compound & symmetry & system & functional & remark & result \\
\hline
Y3Au2 in contact with GaN(10-10) & - & - & ML-r²SCAN with HSE06 band edges & this method failed a lab check & Schottky barrier to the conduction band 0.86 eV \\
intermetallic Fe9Ag9Sn4Pt12 & No. 174 & (11-21) face & ML-r²SCAN & - & vacuum work function 4.63 eV \\
Sc2Ta2Co12SiB & Fm-3m & (331) surface & ML-RPBE & - & adsorption energy of atomic sulfur at the GGA-RPBE level -2.86 eV \\
Ta5As4 in contact with c-BN(001) & - & - & ML-r²SCAN & - & interfacial energy 4.30 J/m² \\
Sb2O(NbO4) & No. 15 & - & ML-r²SCAN+U & - & incompressibility 46.9 GPa \\
La0.5Y0.5Al0.5In0.5O3/KNbO3 on NdGaO3(001) & - & - & an ML model of a dielectric-dependent hybrid + SOC & this method failed a lab check & valence band offset (La0.5Y0.5Al0.5In0.5O3 relative to KNbO3) -0.17 eV \\
a-(TeO2)0.73(HfO2)0.18(GeO2)0.09 & - & - & ML-r²SCAN+rVV10 & a learned potential made the glass & mass density 5.92 g/cm³ \\
ordered GeTe0.4S1.6 & No. 82 & S_{Te}, growth conditions most conducive to defect formation & ML-r²SCAN+rVV10 with HSE06 band edges & further charges may be stable & defect formation energy E^f for a mid-gap Fermi level -0.03 eV \\
Al2Zn5Pt2Rh3 & P4/mmm & (110) surface & ML-RPBE & - & adsorption energy of atomic hydrogen at the GGA-RPBE level -0.36 eV \\
AgBr (silver monobromide) & No. 225 & - & ML-r²SCAN+rVV10 & - & incompressibility 50.2 GPa \\
amorphous Ge38Se46S16 & - & - & ML-r²SCAN+D3 & a learned potential made the glass & formation energy -0.20 eV/atom \\
zirconium rhodium zinc boride (Zr2Rh5ZnB2) & No. 127 & - & ML-r²SCAN & - & incompressibility 227 GPa \\